Predictions of a model fitted to DFT for known or invented materials (not calculations):

ML-r²SCAN+rVV10 predicts that a film of cubic YB₁₂(111) on tetragonal Ba₂ZnN₂(001), coincidence cell 2 (remark: this method failed a lab check) has an ideal work of separation (W_sep) of 1.22 J/m². ML-r²SCAN+rVV10 predicts that monoclinic F4 O1 Ti2 (Cc) has a hole effective mass of 13.6 m₀. an ML model of a dielectric-dependent hybrid + spin-orbit coupling predicts that the junction between LaScO₃ and CaHfₓSn₁₋ₓO₃ (x = 0.75) on LaGa₀.₇₅Sc₀.₂₅O₃(001) (remark: this method failed a lab check) has a ΔE_v (LaScO₃ relative to CaHf₀.₇₅Sn₀.₂₅O₃) of 0.64 eV. ML-HSE06 + spin-orbit coupling predicts that the junction between HgₓMg₁₋ₓSe (x = 0.625) and HgₓCd₁₋ₓSe (x = 0.0625) on ZnTe(001) (remark: this method failed a lab check) has a ΔE_c (Hg₀.₀₆₂₅Cd₀.₉₃₇₅Se relative to Hg₀.₆₂₅Mg₀.₃₇₅Se) of 0.27 eV.